Output of a DFT surrogate.

ZnZr2N3 (No. 62) by ML-DFT-HSE06 → predicted energy gap 0.00 eV